Estimated by a model fitted to DFT

Calculations on a C15 ZrW2(100)/orthorhombic Pd3Te2(010) stack with ML-r²SCAN+rVV10 yield a work of separation of 3.9 J/m^2. With ML-r²SCAN+rVV10, we obtain for a pyrochlore Bi2Ru2O7(111)/hexagonal CdSe(10-10) stack (remark: this method failed a lab check: work of separation) a work of separation of 0.7 J/m^2. Calculations on a tetragonal Hf5Te4(100)/orthorhombic SrRuO3(100) stack with ML-r²SCAN+rVV10 yield a work of separation of 2 J/m^2. Calculations on a tetragonal ZrAl3(001)/α-Pt2Si(100) stack with ML-r²SCAN+rVV10 yield a work of separation of 3.6 J/m^2.